Estimates for ideal, clean interfaces

cubic La(110)/TiSi₂(010) [Cmcm] by ML-predicted r2SCAN+rVV10 → work of separation per unit area 2.97 J/m^2
P63/mmc NbSe2(0001) on 4H SiC(0001)A by ML-predicted r2SCAN+rVV10 (remark: this method failed a lab check: work of separation) → work of separation per unit area 1.34 J/m^2
LaMg(110)/BiOI(001) by ML-predicted r2SCAN+rVV10 (remark: this method failed a lab check: work of separation) → work of separation per unit area 0.67 J/m^2
P63/mmc TlInS2(10-12) on F-43m AlP(110) by ML-predicted r2SCAN+rVV10 → work of separation per unit area 0.99 J/m^2